Values estimated by a neural network for materials that may not exist:

ML-r2SCAN+U shifted to the HSE06 gap run on Cu2CoSeO6 (space group P-1) finished: static electronic birefringence = 0.3
ML-r²SCAN run on Ba5Ir3 (space group I4/mcm) finished: E_coh per atom = 4.1 eV atom⁻¹
ML-r²SCAN run on Ba₁₅Bi₂Rh₅ (space group P3) finished: predicted band-gap energy (incl. SOC) = 0.0 eV
ML-r²SCAN run on Sc₅IrSe₆ (space group P2₁/m) finished: universal anisotropic index = 0.5
ML-r2SCAN+rVV10 run on BiNi₂Te₂ (space group R3̄m) finished: theoretical density = 8.8 g/cc
ML-r²SCAN run on NdAuIn (space group P6̄2m) finished: worst-axis resistivity scaling figure of merit ρ0 × λ = 53 ×10⁻¹⁶ Ω m²
ML-r²SCAN run on HgZn3Se4 (space group P-43m) finished: largest energy harvesting figure of merit e31,f²/ε = 0.2 GPa
ML-r2SCAN+U run on MnRuGeO₆ (space group P3̄1c) finished: vibrational Helmholtz energy A_vib at 298 K = 55 meV per atom
ML-r2SCAN+rVV10 run on Ar(110) (Fm3̄m) on a CuAlSe₂(110) (I4̄2d) substrate finished: minimum atom–atom distance between film and substrate = 3.6 Å
ML-r²SCAN run on La₁₀Si₈Ag₁₂Pt₁₅Au₅ (space group P3̄m1) finished: imaginary dielectric function ε2 (interband only) at 1 eV = 34
ML-r²SCAN run on BaTiF₆ (space group R3̄) finished: energy spacing of the two uppermost valence bands = 0.00 eV
ML-r²SCAN run on Y₂Au₃Mn (space group Fmmm) finished: imaginary dielectric function ε2 (interband only) at 5 eV = 6.6